Calculated results with some random noise added

approximate HSE run on diamond cubic Si (#227), copper at an interstitial site adjacent to a substitutional zinc impurity finished: pair binding energy for Zn(Si)^2- + Cu(i)^1+ → (Zn(Si)–Cu(i))^1- (positive means attraction) = 1.43 eV
approximate HSE run on monoclinic ZrO2, oxygen interstitial adjacent to a niobium dopant on a zirconium site finished: (1−/2−) defect level above the top of the valence band = 4.69 eV
approximate HSE run on 4H-SiC, vanadium dopant on a silicon site adjacent to a fluorine dopant on a carbon site finished: (0/1−) defect level above the top of the valence band = 2.88 eV
approximate HSE run on β-Ga2O3 (#12), zinc dopant on a gallium site adjacent to a zinc dopant on a gallium site finished: pair binding energy for EF at the CBM (positive means attraction) = -0.41 eV
approximate HSE run on alpha-Al2O3 (#167), magnesium dopant on an aluminum site adjacent to a fluorine dopant on an oxygen site finished: pair binding energy for neutral pair from neutral constituents (positive means attraction) = 7.62 eV
approximate HSE run on low quartz (SiO2), fluorine at an interstitial site adjacent to a hafnium dopant on a silicon site (remark: the host may rearrange around Hf_Si–F_i(0); Hf_Si–F_i can rearrange into a lower defect) finished: (0/1−) defect level above the top of the valence band = 1.65 eV
approximate HSE run on zinc-blende GaAs (#216), sulfur dopant on an arsenic site adjacent to a nitrogen dopant on an arsenic site (remark: the host may rearrange around N_As–S_As(-1)) finished: (1+/1−) defect level above the top of the valence band = 1.29 eV
approximate r²SCAN run on HfO2 (P21/c), Sn migration by the vacancy mechanism, monoclinic, on Hf's site, paired with a vacancy of Hf, charge -4 finished: migration energy barrier along the [0 0 1] direction = 2.64 eV
approximate HSE run on diamond-cubic Ge (Fd-3m), C on Ge's site next to interstitial H (remark: at or just beyond a band edge in HSE06) finished: (1+/0) defect level above the top of the valence band = 0.12 eV
approximate HSE run on InGaZnO4 (#10), zinc monovacancy adjacent to an aluminum dopant on a zinc site, modeled as an ordered alloy (remark: the host may rearrange around Al_Zn–v_Zn(+2); a lower state of Al_Zn–v_Zn(+2) may be missing) finished: (2+/1−) defect level above the top of the valence band = 1.14 eV
approximate HSE run on w-AlN, aluminum monovacancy adjacent to a zirconium dopant on an aluminum site (remark: v_Al can rearrange into a lower defect) finished: pair binding energy for neutral pair from neutral constituents (positive means attraction) = 3.83 eV
approximate HSE run on c-In2O3, zirconium dopant on an indium site adjacent to a carbon dopant on an oxygen site finished: pair binding energy for C(O)^2+ + Zr(In)^1+ + 3 e⁻ → (C(O)–Zr(In))^0 (positive means attraction) = -0.2 eV